The following values are all machine-learning estimates of the named functional's results, rather than calculations or measurements. Some random noise has been added.

As for sinoite-type Si2N2O(010) covered first with a sheet density of 3.5e14 Al atoms per cm² and then with In(101) (remark: this method failed its lab check), the relaxed interfacial work of separation with ML-r2SCAN+rVV10 comes out at about 1.2 J/m².
If ML-r2SCAN+rVV10 is used for the Sb(0001)/Al2O3(100) (β-gallia structure) junction incorporating Si at 10.2 atoms per nm² (remark: this method failed a lab check: a work of adhesion's change between two substrates), the resulting relaxed work of separation is about 0.20 J/m2.
ML-r2SCAN relaxed separation work (lower of the values for leaving the impurity on the film or on the substrate) for an overlayer of TiN(001) on HfO2(101) (tetragonal zirconia structure) with a sheet density of 4.5e14 F atoms per cm² at the buried interface (remark: not checked against measurements): about 1.3 J/m².
ML-r2SCAN+rVV10 predicts the relaxed work of separation for a layer of Re(0001) on a substrate of baddeleyite-type ZrO2(-111) with B impurities at 1.3e15 cm⁻² sandwiched between them (remark: this method failed a lab check: a work of adhesion's change between two substrates) to be 1.1 J/m².
Entry for δ-MoN-type MoN(10-10) coated with Ta(110), with 12.4 atoms/nm² of Si at the boundary (remark: not checked against measurements): ML-r2SCAN relaxed adhesion energy (work per area to split the interface, minimized over which surface keeps the impurity) = about 2.0 J/m2.
Within the ML-r2SCAN+rVV10 approximation, the relaxed separation work for Pb(001) deposited over 7.4 atoms/nm² of O on TiO2-ended cubic perovskite-type SrTiO3(001) (remark: this method failed a lab check: a work of adhesion's change between two substrates) takes the value 0.5 J/m².
If ML-r2SCAN is used for a film of Ag(111) on InTaO4(010) (wolframite structure) with 11.4 S atoms per square nanometre at the interface (remark: not checked against measurements), the resulting separation energy per unit area (after relaxation, impurity kept on the side that minimizes the energy) is 0.01 J/m².
Within the ML-r2SCAN+rVV10 approximation, the relaxed separation work for a layer of Mo(110) on a substrate of X1 oxyorthosilicate-type La2SiO5(100) with B at an areal density of 7.6 nm^-2 sandwiched between them (remark: this method failed a lab check: a work of adhesion's change between two substrates) takes the value 1.4 J/m².
ML-r2SCAN predicts the impurity-modified work of separation for the Pt(111)/ZrO2(001) (baddeleyite structure) interface with 1.9 C atoms per square nanometre (remark: not checked against measurements) to be 0.9 J/m2.
ML-r2SCAN+rVV10 work of separation (relaxed separated slabs minus the joined interface, per unit area, with the impurity on its preferred side) for Bi(0001) on MgB-ended MgB2(10-14) (aluminium diboride structure) with an amount of O equivalent to 1/2 ML where the two meet (remark: this method has passed no lab check, and failed one on pairs that react): about 0.59 J/m².
